Estimated by a model fitted to DFT

crystal	theory	remark	work per unit area to separate the interface into two free surfaces [J m⁻²]
TmAu(100) [Pm-3m] on top of Si(100) [Fd-3m]	estimated r2SCAN+rVV10	this method failed a lab check: work of separation	2.97